Estimates, from a fitted model

ML-estimated fundamental gap [electron-volts]
CsIn₀.₂Cu₁.₈Cl₃ | 2.98
AlCuTe0.17Se1.83 | 2.54
Na₃Cd₀.₄Zn₀.₆SbSe₄ | 2.08
CuCl₁.₈F₀.₂ | 2.32
YbCeSe0.9S2.1 | 1.49
AlV₄Se₈ (F4̄3m) | 0.19
Nd2HfTe5 | 0.30
Pb₀.₉₄Ba₀.₀₆Te₀.₅₅Se₀.₃₅As₀.₁ (Fm3̄m) | 0.28
Gd₁.₉₈Nd₀.₀₂Te₃ | 0.71
CsSn0.33Ge0.67Br3 | 2.18
CeOYS₂ | 1.81
CuInSe₁.₉₈Te₀.₀₂ | 1.00
KSi₂F₇ | 8.83
AgGa₀.₉₅Al₀.₀₅TeSe (Cc) | 1.48
RbTa₀.₇Nb₀.₃O₃ | 3.39
InP₀.₉Sb₀.₁ | 1.12
La₃CuGe₀.₉Si₀.₁Se₇ | 1.97
Cd₄Ti₂I₃ | 1.39
Sc₂MnSb₂P₆O₂₄ | 3.65
Te2.2C8.8F7 | 3.04
Ca₀.₉₈Ba₀.₀₂Ga₄O₇ | 4.85
Tb₂(WS₄)₃ | 1.81
SrTa₂La₂O₉ | 4.32
CsAs(MnS₃)₂ | 1.90
HfS₁.₉Te₀.₁ | 1.47
Sr₃Bi(TaO₄)₃ | 3.59
NiGeH₂O₄ (R3̄) | 4.13
Cs2NaFeI6 | 1.78
CsGa2Cl7 (Pna21) | 5.85
KAgZrO3 | 3.43
Ba2ScO3Cl | 5.05
Ag2TeWO6 | 3.09